Machine-learning estimates, not calculations

Compound, Functional, Remark, Work of separation [J/m²]
film of rock-salt PaN(111) on cubic Si(111), ML-predicted r2SCAN+rVV10, this method failed a lab check: work of separation, 3.12
Pnma Ru2Si(100) on Pm-3m KZnF3(110), ML-predicted r2SCAN+rVV10, this method failed a lab check: work of separation, 0.92
Cmcm VB(010) on P63/mmc V2AlC(0001), ML-predicted r2SCAN+rVV10, -, 6.14
film of cubic AuZn(100) on hexagonal BaAg₅(0001), ML-predicted r2SCAN+rVV10, -, 2.02
film of CsCl-type TmTl(111) on orthorhombic Ag₃Sn(100), ML-predicted r2SCAN+rVV10, -, 1.81
film of trigonal TiTe₂(0001) on α2-Ti₃Al(0001), ML-predicted r2SCAN+rVV10, -, 1.7